Surrogate-model predictions

[ML-predicted r2SCAN+rVV10] tetragonal TiSb2(110)/orthorhombic Mg2SiO4(100) interface (remark: this method failed a lab check: work of separation): W_sep = 0.84 J/m^2
[ML-predicted r2SCAN+rVV10] hexagonal Li3P(10-10)/rhombohedral BiI3(01-12) interface: W_sep = 0.76 J/m^2
[ML-predicted r2SCAN+rVV10] P4/mmm FePt(100) on Im-3m Fe(110): W_sep = 4.43 J/m^2
[ML-predicted r2SCAN+rVV10] cubic YbIn(100)/tetragonal Pd4S(001) interface: W_sep = 3.94 J/m^2
[ML-predicted r2SCAN+rVV10] tetragonal Sn(100)/cubic Li2O(111) interface (remark: this method failed a lab check: work of separation): W_sep = 0.42 J/m^2
[ML-predicted r2SCAN+rVV10] hexagonal Ti(10-10)/tetragonal LaOF(001) interface (remark: this method failed a lab check: work of separation): W_sep = 1.56 J/m^2
[ML-predicted r2SCAN+rVV10] Fd-3m YIr2(110) on Pm-3n Nb3Sn(110): W_sep = 6.59 J/m^2
[ML-predicted r2SCAN+rVV10] SiC(110) [F-43m]/cubic TaRuSb(110) interface: W_sep = 3.29 J/m^2